CsSbO₂ in C2/c
functional: ML-r2SCAN meta-GGA
electronic permittivity: 3.39

Ba₃In₂(VO₄)₄ in P2₁/c
functional: ML-HSE06 hybrid DFT
electronic permittivity: 3.51

PbSeS in P2₁2₁2₁
functional: ML-r2SCAN meta-GGA
electronic permittivity by r2SCAN: 11.0

K₂TlZn₂Ge₂BiF₁₄ in Fmmm
functional: ML-HSE06 hybrid DFT
electronic permittivity: 2.67

NaCa₆Ag₃F₁₆ in Cm
functional: ML-HSE06 hybrid DFT
electronic permittivity: 2.21

ZnAgScTe₂S in Cmcm
functional: ML-HSE06 hybrid DFT
electronic permittivity: 9.1

Cu₂Si₂TeSe₃ in C2
functional: ML-r2SCAN meta-GGA
electronic permittivity: 10.0

SrAgScSe3 in P21/m
functional: ML-HSE06 hybrid DFT
electronic permittivity: 6.85

Cs₂Sr₂Te₃ in Cmcm
functional: ML-HSE06 hybrid DFT
electronic permittivity: 3.95

ScSbSe3 in Pnma
functional: ML-r2SCAN and r2SCAN+rVV10
electronic permittivity: 9.9

CaAl₂O₄ in P2₁
functional: ML-r2SCAN0
electronic permittivity: 2.61

Pr₃NbO₇ in C222₁
functional: ML-r2SCAN meta-GGA
electronic permittivity: 4.56

TiZnO₄ in Cmmm
functional: ML-HSE06 hybrid DFT
electronic permittivity: 5.27

Mg2Sb3(BF4)4F9 in P3
functional: ML-r2SCAN meta-GGA
electronic permittivity by r2SCAN: 2.23

Ga₃AgH₆RuO₅ in Pmn2₁
functional: ML-r2SCAN+rVV10 and HSE06
electronic permittivity: 3.98

NaCaTiTaO6 in Pc
functional: ML-r2SCAN meta-GGA
electronic permittivity: 5.09

K₃Rb₃RaAg₄SbAs₃ in P2₁/m
functional: ML-r2SCAN meta-GGA
electronic permittivity by r2SCAN: 6.94

Sr₃Ca₂Ge₂SO₉ in R3
functional: ML-HSE06 hybrid DFT
electronic permittivity: 3.26

ZnAs₂ in C222₁
functional: ML-HSE06 hybrid DFT
electronic permittivity: 11.4

BaTm2Zn3In6O16 in P-6
functional: ML-HSE06 hybrid DFT
electronic permittivity: 3.97

CaCdRuCO₆ in P1̄
functional: ML-HSE06 hybrid DFT
electronic permittivity: 4.24

MgZn₂Se₃ in Cmc2₁
functional: ML-HSE06 hybrid DFT
electronic permittivity: 5.29

MgZnAl₄O₈ in F4̄3m
functional: ML-HSE06 hybrid DFT
electronic permittivity: 2.99

KBa₂AsO in Pnma
functional: ML-r2SCAN meta-GGA
electronic permittivity by r2SCAN: 6.21